Approximate values from a learned model for materials that may not exist:

According to ML-r²SCAN, TaFe2Co5 (I4/mmm, No. 139) has an Im ε_inter at ħω = 0.75 eV of 43. According to ML-r²SCAN, SrAu2Sn2 (C2/m, No. 12) has an Im ε_inter at ħω = 0.75 eV of 22. According to ML-r²SCAN, BaMo4P12 (Im-3) has an Im ε_inter at ħω = 0.75 eV of 17. At the ML-r²SCAN level, Al2Si3B3Pd8 (P63mc, No. 186) shows an Im ε_inter at ħω = 0.75 eV of 41. At the ML-r²SCAN level, Ti4Fe3Rh (P4/mmm) shows an Im ε_inter at ħω = 0.75 eV of 36. According to ML-r²SCAN, Zn12Si2Ni2GeIr4 (P3m1, No. 156) has an Im ε_inter at ħω = 0.75 eV of 35. According to ML-r²SCAN, Ba2Sr12MgPd3Au6 (Cm) has an Im ε_inter at ħω = 0.75 eV of 41. At the ML-r2SCAN+rVV10 level, ZrPTe4 (C2/m, No. 12) shows an Im ε_inter at ħω = 0.75 eV of 16.